Rb3PO3Se in #161 by ML-r2SCAN shifted to the HSE06 gap -> refractive index for 589 nm light polarised normal to the c axis 1.72
K2TiF6 in P-3m1 by ML-r2SCAN shifted to the HSE06 gap -> refractive index for 589 nm light polarised normal to the c axis 1.55
PdGeF6 in #148 by ML-r2SCAN shifted to the HSE06 gap -> refractive index for 589 nm light polarised normal to the c axis 1.55
Sr3O2P in #189 by ML-r2SCAN+rVV10 shifted to the HSE06 gap -> refractive index for 589 nm light polarised normal to the c axis 2.30
LiNaCeBr6 in #163 by ML-r2SCAN+rVV10 shifted to the HSE06 gap -> refractive index for 589 nm light polarised normal to the c axis 2.14
Sr5PuAs3H4 in #193 by ML-r2SCAN shifted to the HSE06 gap -> refractive index for 589 nm light polarised normal to the c axis 3.15
RbRhSe2 in #166 by ML-r2SCAN shifted to the HSE06 gap with spin–orbit coupling -> refractive index for 589 nm light polarised normal to the c axis 4.33
SrMnSn in #129 by ML-r2SCAN shifted to the HSE06 gap -> refractive index for 589 nm light polarised normal to the c axis 4.07
Al2Te3 in R3c by ML-r2SCAN shifted to the HSE06 gap with spin–orbit coupling -> refractive index for 589 nm light polarised normal to the c axis 3.24
C6H4MoI6O8Zn2 in #121 by ML-r2SCAN+rVV10 shifted to the HSE06 gap -> refractive index for 589 nm light polarised normal to the c axis 2.11
SrGeWO6 in #149 by ML-r2SCAN shifted to the HSE06 gap -> refractive index for 589 nm light polarised normal to the c axis 2.07
CsPb(CO3)F in #187 by ML-r2SCAN shifted to the HSE06 gap with spin–orbit coupling -> refractive index for 589 nm light polarised normal to the c axis 1.89
CsYSnBr6 in #149 by ML-r2SCAN+rVV10 shifted to the HSE06 gap -> refractive index for 589 nm light polarised normal to the c axis 1.96
Ba6Zr3Sn2S16 in #139 by ML-r2SCAN+rVV10 shifted to the HSE06 gap -> refractive index for 589 nm light polarised normal to the c axis 2.91
YCrF6 in #148 by ML-r2SCAN+U shifted to the HSE06 gap -> refractive index for 589 nm light polarised normal to the c axis 1.47
K3HfCu2AuO5 in P-3m1 by ML-r2SCAN+rVV10 shifted to the HSE06 gap -> refractive index for 589 nm light polarised normal to the c axis 2.28